According to ML-r2SCAN shifted to the HSE06 gap, Sr2Ga2Te5 in Pbca has a static refractive index n(0) of 2.87.

According to ML-r2SCAN+U+rVV10 shifted to the HSE06 gap, trigonal RbMnCrF6 in P312 has a predicted blueshift of the absorption onset from the bandgap of 0.082 eV.

At the ML-hybrid DFT (HSE06) level, monoclinic Cd4CoSe2O9 in P2_1/m shows an electronic polarizability of 25.9 Å³ per formula unit.

According to ML-r2SCAN+U, monoclinic CaAgCoF6 in C2 has a Debye temperature from the mean phonon frequency of 457 K.

At the ML-DFT (r2SCAN) level, triclinic La13In2 in P-1 shows a reflectance at 633 nm of 68.4 %.

According to ML-DFT (r2SCAN), rhombohedral Nb3MoSeS7 in R3m has a θ_CW of 188 K.

At the ML-r2SCAN shifted to the HSE06 gap level, Ag6W3O8(SeO3)4 in C2/c shows an Abbe number (ν_d) of 24.0.

At the ML-DFT (r2SCAN) level, Ca2BiTaO6 in R3 shows a C12 of 105 GPa.

At the ML-r2SCAN+U level, triclinic LiNb(PO4)F in P-1 (at a temperature of 300 K) shows a % of heat-carrying phonon scattering from 4ph processes of 19.4.

According to ML-DFT (r2SCAN), tetragonal Zr6Si7Rh4Au in I-42m has a reflectance at 650 nm of 51.6 %.

According to ML-DFT (r2SCAN), Ti4Ga2C in I41/amd (remark: probably metallic, and in good metals electrons carry most of the heat) has a minimum lattice thermal conductivity of 1.39 W m⁻¹ K⁻¹.

At the ML-DFT (r2SCAN) level, orthorhombic Mn3FeC3 in Pmm2 shows a largest site-resolved magnetic moment of 2.58 μB.